ML estimates for known or invented materials.

| crystal | symmetry | functional | result |
|---|---|---|---|
| rhombohedral CaAl2ThO6 | R32, no. 155 | ML-r2SCAN | upper limit of the phonon spectrum 782 1/cm |
| tetragonal Zr2Co2Zn | P4/mbm, no. 127 | ML-r2SCAN | ω_p,min 2.49 eV |
| Ti3Co2Rh3 | Cmmm | ML-r2SCAN | maximum local moment m_max 1.35 μ_B |
| monoclinic Li29H20CoN2O3As | C2, no. 5 | ML-r2SCAN+rVV10 shifted to the HSE06 gap | Abbe number V_d 12.5 |
| tetragonal Sr2LaPd2 | P4/mbm, no. 127 | ML-r2SCAN | ω_p,min 2.18 eV |
| tetragonal VNNi2 | P4/mmm, no. 123 | ML-r2SCAN | imaginary part of the interband dielectric function at 1.25 eV 29.4 |
| triclinic SiSn4Te8Au | P-1, no. 2 | ML-r2SCAN | imaginary part of the interband dielectric function at 0.5 eV 15.2 |
| Zr2MnAg3 | P63/mmc | ML-r2SCAN | ρ 8.30 g cm⁻³ |
| YZr2Ti2 | P4/mbm | ML-r2SCAN | vibrational contribution to the free energy at 1000 K -430 meV/atom |
| monoclinic RbLiB4O7 | C2/c, no. 15 | ML-r2SCAN + spin-orbit coupling | VB spin-splitting coefficient α 0.0000 eV Å |
| trigonal V4Ga4CoP3O21 | P-3m1, no. 164 | ML-r2SCAN+U | predicted rate of change of the minimum vertical gap with the natural logarithm of volume -0.11 eV |
| cubic RhSbO | P213, no. 198 | ML-r2SCAN | E_ZPE 47.3 meV/atom |